Machine-learning estimates, not calculations

surrogate r²SCAN+rVV10 predicts that Fm-3m ZrC(100) on Pm-3m ScPt3(100) has a work of separation W$_{sep}$ of 3.01 J/m².

surrogate r²SCAN+rVV10 predicts that a Rb$_{2}$TeCl$_{6}$(111)/Mg$_{2}$Sn(111) junction has a work of separation W$_{sep}$ of 0.64 J/m².

surrogate r²SCAN+rVV10 gives Pm-3n Mo3Ge(100) on Pm-3n Nb3Ge(100) a work of separation W$_{sep}$ of 4.76 J/m².

surrogate r²SCAN+rVV10 gives a Ni(111)/CuGaS$_{2}$(101) junction (remark: this method failed a lab check: work of separation) a work of separation W$_{sep}$ of 1.97 J/m².

surrogate r²SCAN+rVV10 gives a Na(110)/MoC(11$\bar{2}$0) junction a work of separation W$_{sep}$ of 1.46 J/m².

surrogate r²SCAN+rVV10 gives a BaNbO$_{3}$(111)/ZnCl$_{2}$(010) junction (remark: this method failed a lab check: work of separation) a work of separation W$_{sep}$ of 1.72 J/m².

surrogate r²SCAN+rVV10 gives P63/mmc Ti(0001) on Ima2 Ba2In2O5(100) (remark: this method failed a lab check: work of separation) a work of separation W$_{sep}$ of 4.44 J/m².

surrogate r²SCAN+rVV10 predicts that an YZn(100)/Pb$_{2}$ZrTiO$_{6}$(110) [perovskite (100)] junction (remark: this method failed a lab check: work of separation) has a work of separation W$_{sep}$ of 2.33 J/m².

surrogate r²SCAN+rVV10 gives a NbAu$_{2}$(10$\bar{1}$1)/Mo$_{2}$B(211) junction a work of separation W$_{sep}$ of 4.13 J/m².

surrogate r²SCAN+rVV10 predicts that Fm-3m HoTe(100) on Fm-3m HfC(100) has a work of separation W$_{sep}$ of 1.13 J/m².

surrogate r²SCAN+rVV10 predicts that P21/m Ta2Se3(10-1) on Fd-3m MgCu2(100) has a work of separation W$_{sep}$ of 1.17 J/m².

surrogate r²SCAN+rVV10 gives a CoGe(001)/Tb(10$\bar{1}$0) junction a work of separation W$_{sep}$ of 3.9 J/m².

surrogate r²SCAN+rVV10 gives Fm-3m Au(100) on P-4m2 AlInAs2(100) [zincblende (110)] (remark: this method failed a lab check: work of separation) a work of separation W$_{sep}$ of 1.58 J/m².

surrogate r²SCAN+rVV10 gives a Pt(100)/YbHg(100) junction a work of separation W$_{sep}$ of 4.42 J/m².

surrogate r²SCAN+rVV10 predicts that a NbTe$_{2}$(20$\bar{1}$)/Sc$_{3}$InN(111) junction has a work of separation W$_{sep}$ of 1.7 J/m².

surrogate r²SCAN+rVV10 gives P21/c MoO2(010) on Pnma SrCaGe(001) (remark: this method failed a lab check: work of separation) a work of separation W$_{sep}$ of 1.52 J/m².

surrogate r²SCAN+rVV10 predicts that a Mo$_{2}$B(211)/Ba$_{2}$Nb$_{5}$O$_{9}$(001) junction has a work of separation W$_{sep}$ of 2.04 J/m².

surrogate r²SCAN+rVV10 predicts that a Rb$_{2}$S(111)/BaTe$_{3}$(101) junction has a work of separation W$_{sep}$ of 0.3 J/m².

surrogate r²SCAN+rVV10 predicts that a Ga(010)/M′-fergusonite-structured YTaO$_{4}$(010) stack (remark: this method failed a lab check: a work of adhesion's change between two substrates) has a work of separation W$_{sep}$ of 0.66 J/m².

surrogate r²SCAN+rVV10 predicts that a NiSi$_{2}$(111)/SrHg(100) junction has a work of separation W$_{sep}$ of 2.18 J/m².

surrogate r²SCAN+rVV10 predicts that P63/mmc Ti2InN(0001) on Fm-3m MgO(100) (remark: this method failed a lab check: work of separation) has a work of separation W$_{sep}$ of 0.97 J/m².

surrogate r²SCAN+rVV10 gives Cmcm Nb2B3(010) on R-3m RbDyO2(10-14) (remark: this method failed a lab check: work of separation) a work of separation W$_{sep}$ of 1.83 J/m².

surrogate r²SCAN+rVV10 predicts that a fcc Co(100)/PrMg$_{2}$(100) junction has a work of separation W$_{sep}$ of 3.09 J/m².

surrogate r²SCAN+rVV10 predicts that I41/amd Sn(110) on P63/mmc Be(0001) has a work of separation W$_{sep}$ of 1.44 J/m².

surrogate r²SCAN+rVV10 gives Fd-3m Ca2Ta2O7(100) on Pna21 MgSiN2(010) a work of separation W$_{sep}$ of 1.49 J/m².

surrogate r²SCAN+rVV10 predicts that a Zr$_{3}$O(0001)/GeS(100) junction (remark: this method failed a lab check: work of separation) has a work of separation W$_{sep}$ of 2.97 J/m².

surrogate r²SCAN+rVV10 predicts that a BaNb$_{4}$O$_{6}$(100)/SrHfO$_{3}$(010) junction (remark: this method failed a lab check: work of separation) has a work of separation W$_{sep}$ of 2.96 J/m².

surrogate r²SCAN+rVV10 predicts that an YCu$_{5}$(11$\bar{2}$1)/AlPO$_{4}$(0001) junction (remark: this method failed a lab check: work of separation) has a work of separation W$_{sep}$ of 1.93 J/m².

surrogate r²SCAN+rVV10 gives a BiS$_{2}$(10$\bar{1}$)/AgLaOS(102) junction a work of separation W$_{sep}$ of 1.08 J/m².

surrogate r²SCAN+rVV10 gives a Ti$_{2}$O(01$\bar{1}$1)/KErS$_{2}$(10$\bar{1}$4) junction (remark: this method failed a lab check: work of separation) a work of separation W$_{sep}$ of 1.29 J/m².

surrogate r²SCAN+rVV10 gives an AlSb(110)/rhombohedral LaAlO$_{3}$(11$\bar{2}$0) junction a work of separation W$_{sep}$ of 1.28 J/m².

surrogate r²SCAN+rVV10 gives Pm-3m Ni3Ge(111) on P63mc CdSe(0001)A (remark: this method failed a lab check: work of separation) a work of separation W$_{sep}$ of 1.3 J/m².